Please note that all values here are machine-learned estimates of the indicated method's results, not actual calculations or measurements. Some random noise has been added.

Modelling an interface between Cr and Ge(001) containing B occupying one Ge site (remark: an idealized interface) with estimated r2SCAN, one finds that the interface segregation energy (referenced to the dopant inside the semiconductor, negative if the best interface site attracts it) is -0.6 eV.
The estimated r2SCAN functional places the segregation energy (energy change on moving the dopant from inside the semiconductor to its most stable interface site) for the PtGe/Si(111) heterointerface hosting a single Sn atom replacing Si (remark: an idealized interface) at -0.3 eV.
For a single P atom replacing Si at the Si(111) face beneath a layer of Y2In (remark: an idealized interface), we find the estimated r2SCAN interface segregation energy (lowest-energy interface site minus semiconductor bulk site) to be about -0.4 eV.
Density functional theory with estimated HSE06 puts the defect-pair binding energy for Bi occupying one N site immediately neighbouring a single B atom replacing Si in β-Si3N4 (remark: all defects neutral) at 2.97 eV.
Using estimated HSE06, we find that the neutral-interstitial binding energy for a vacant site bordered by two Se in substitutional positions in Ge after capturing the C interstitial is 1.93 eV.
Evaluating the interfacial segregation energy (energy at the preferred interface site, taking the semiconductor interior as zero) for the Al-on-Si substitution at an interface site in the amorphous Zr0.9Al0.1O1.95/Si(001) stack (remark: an idealized interface; a learned potential made the glass) with estimated r2SCAN gives -0.7 eV.
The binding energy (cost of moving the two defects far apart, all species neutral) obtained with estimated HSE06 for one N atom in an interstitial position and Bi substituting for C side by side in 3C-SiC is 1.9 eV.
With exchange and correlation described by estimated HSE06, the pairing energy (isolated neutral defects minus neutral pair, positive if bound) for a single Cl atom replacing O and the Ta_i defect in adjacent positions in the ZrSiO4 lattice is about -0.7 eV.
The estimated HSE06 functional places the defect binding energy (pair and separate parts all uncharged, positive means bound) for the nearest-neighbour configuration of an interstitial Ta atom and Na on the Ge sublattice in germanium at 2.4 eV.
With exchange and correlation described by estimated HSE06, the association energy (energy released on pairing, with all species neutral) for N at an interstitial site in the first coordination shell of the Cl-on-Se substitution in ZnSe (F-43m) is 1.9 eV.
Next is Sn substituting for Ge at the interface that Ge(110) forms with IrGe (remark: an idealized interface), where estimated r2SCAN puts the interfacial segregation energy (energy at the preferred interface site, taking the semiconductor interior as zero) at -0.4 eV.
With exchange and correlation described by estimated r2SCAN, the segregation energy (best interface site versus semiconductor bulk, negative values favour pile-up) for an extra O atom between lattice sites in the interfacial region of Pt3Sn/Si(001) (remark: an idealized interface) is about -0.70 eV.
In estimated r2SCAN, the solute segregation energy (energy with the dopant at its preferred interface site less that with it in the semiconductor) associated with In at a site normally held by Si at the amorphous Y0.6B0.4O1.5/Si(001) interface (remark: an idealized interface; a learned potential made the glass) is -0.3 eV.
We consider the As-on-Si substitution at the interface between GdSi2 and Si(110) (remark: an idealized interface), for which the estimated r2SCAN dopant segregation energy is about -1.72 eV.
According to estimated r2SCAN, the interfacial work of separation for an overlayer of Ag(001) on MgF2(110) (rutile structure) with O at a dose of 6.1e14 cm^-2 at the buried interface (remark: not checked against measurements) equals 0.6 J/m².
